ErPdZr (space group P-62m, hexagonal) / ML-r2SCAN meta-GGA / imaginary dielectric function ε2 (interband only) at 0.5 eV: 61
Ba4Mg3Ga3Cu3 (space group P3m1, trigonal) / ML-r2SCAN meta-GGA / imaginary dielectric function ε2 (interband only) at 0.5 eV: 50
Sc2IrPdGa4 (space group Amm2, orthorhombic) / ML-r2SCAN meta-GGA / imaginary dielectric function ε2 (interband only) at 0.5 eV: 52
YZr2Sn (space group P4/mmm) / ML-r2SCAN meta-GGA / imaginary dielectric function ε2 (interband only) at 0.5 eV: 63
Ni2Ir2GeAl (space group P4mm, tetragonal) / ML-r2SCAN meta-GGA / imaginary dielectric function ε2 (interband only) at 0.5 eV: 52
FeCo5Pt10Rh2 (space group P1, triclinic) / ML-r2SCAN meta-GGA / imaginary dielectric function ε2 (interband only) at 0.5 eV: 120
HfZr5N5 (space group Pbam, orthorhombic) / ML-r2SCAN meta-GGA / imaginary dielectric function ε2 (interband only) at 0.5 eV: 76
Mg2CuN (space group R-3m, rhombohedral) / ML-r2SCAN meta-GGA / imaginary dielectric function ε2 (interband only) at 0.5 eV: 13.0
Tc5O2 (space group C2/c, monoclinic) / ML-r2SCAN meta-GGA / imaginary dielectric function ε2 (interband only) at 0.5 eV: 68
HfZr2NiIr2Ga3 (space group Amm2, orthorhombic) / ML-r2SCAN meta-GGA / imaginary dielectric function ε2 (interband only) at 0.5 eV: 29.0
Zr6As2S (space group C2/m, monoclinic) / ML-r2SCAN meta-GGA / imaginary dielectric function ε2 (interband only) at 0.5 eV: 59
Ca4Mg4Zn3Ga4Sn (space group I4mm) / ML-r2SCAN meta-GGA / imaginary dielectric function ε2 (interband only) at 0.5 eV: 52
La2Th2MgZn16Ni2Pt2 (space group I4/mmm, tetragonal) / ML-r2SCAN meta-GGA / imaginary dielectric function ε2 (interband only) at 0.5 eV: 101
Ir2Al5 (space group Cccm, orthorhombic) / ML-r2SCAN meta-GGA / imaginary dielectric function ε2 (interband only) at 0.5 eV: 32.9
HoMoC2 (space group Pnma, orthorhombic) / ML-r2SCAN meta-GGA / imaginary dielectric function ε2 (interband only) at 0.5 eV: 41.3
NiRh3Zn4 (space group P4/mmm, tetragonal) / ML-r2SCAN meta-GGA / imaginary dielectric function ε2 (interband only) at 0.5 eV: 44.5